Machine-learning estimates

Gd2Y3Mn5Bi10 (P4/nmm) by ML-r2SCAN => electron-phonon resistivity at 300 K 43.1 μΩ·cm
Th₃Zr₉N₂ (P2₁/m) by ML-PBEsol => electron-phonon resistivity at 300 K 131 μΩ·cm